Estimated by a model fitted to DFT

## Ag₂SeO₄ (011) on CaZrO₃ (001)
surrogate r²SCAN+rVV10 results
W_sep: 1.36 J m-2

## cubic GaN (110) on LaCrO₃ (100)
surrogate r²SCAN+rVV10 results
W_sep: 2.65 J m-2

## PtGe₂ (110) on LaLuO₃ (100)
surrogate r²SCAN+rVV10 results
remark: this method failed a lab check: work of separation
W_sep: 1.21 J m-2

## Re (0001) bonded to Mg-terminated cubic perovskite-type KMgF₃ (001)
surrogate r²SCAN+rVV10 results
remark: this method failed a lab check: a work of adhesion's change between two substrates
W_sep: 0.54 J m-2

## P63/mmc Cd(0001) on P63/mcm Sc5Si3(0001)
surrogate r²SCAN+rVV10 results
W_sep: 2 J m-2

## SrNb₄O₆ (001) on AlB₂ (10-12)
surrogate r²SCAN+rVV10 results
W_sep: 1.98 J m-2

## Nb₂Se₃ (10-1) on Cr₂O₃ (01-12)
surrogate r²SCAN+rVV10 results
remark: this method failed a lab check: work of separation
W_sep: 0.78 J m-2

## ScB₂ (10-11) on Ga₄GeO₈ (20-1)
surrogate r²SCAN+rVV10 results
remark: this method failed a lab check: work of separation
W_sep: 1.06 J m-2

## Nb₃Sn (100) on cubic CsPbBr₃ (100)
surrogate r²SCAN+rVV10 results
remark: this method failed a lab check: work of separation
W_sep: 1.39 J m-2

## Ag₃PSe₄ (010) on CsN₃ (100)
surrogate r²SCAN+rVV10 results
W_sep: 0.35 J m-2

## Ta₂C (10-10) on TmIn₃ (100)
surrogate r²SCAN+rVV10 results
W_sep: 3.65 J m-2

## Co₂MnGa (100) on Ti₃AlC (110)
surrogate r²SCAN+rVV10 results
W_sep: 4.86 J m-2

## WN (0001) on B (11-20)
surrogate r²SCAN+rVV10 results
remark: this method failed a lab check: work of separation
W_sep: 4.35 J m-2

## ScPd₃ (111) on TaSi₂ (0001)
surrogate r²SCAN+rVV10 results
W_sep: 3.93 J m-2

## TaRu (111) on Sr₂PdO₃ (001)
surrogate r²SCAN+rVV10 results
remark: this method failed a lab check: work of separation
W_sep: 2.86 J m-2

## IrSi (101) on TaO₂ (100)
surrogate r²SCAN+rVV10 results
W_sep: 1.63 J m-2

## Pm-3m MgAg(111) on R-3m CsICl2(01-12)
surrogate r²SCAN+rVV10 results
remark: this method failed a lab check: work of separation
W_sep: 1.82 J m-2

## K₂S₃ (110) on GaS (0001)
surrogate r²SCAN+rVV10 results
W_sep: 0.23 J m-2

## YCo₅ (0001) on MgCu₂ (111)
surrogate r²SCAN+rVV10 results
W_sep: 3.95 J m-2

## hexagonal NbN (10-10) on Nb₂B₃ (010)
surrogate r²SCAN+rVV10 results
W_sep: 3.65 J m-2

## F-43m GaN(110) on P-62m CaP(10-10)
surrogate r²SCAN+rVV10 results
W_sep: 1.77 J m-2

## tetragonal MoO₂ (100) on NiAs (10-10)
surrogate r²SCAN+rVV10 results
W_sep: 0.93 J m-2

## PrPt₂ (110) on MgF₂ (100)
surrogate r²SCAN+rVV10 results
remark: this method failed a lab check: work of separation
W_sep: 0.99 J m-2

## tetragonal MoO₂ (100) on CrB₄ (001)
surrogate r²SCAN+rVV10 results
W_sep: 2.89 J m-2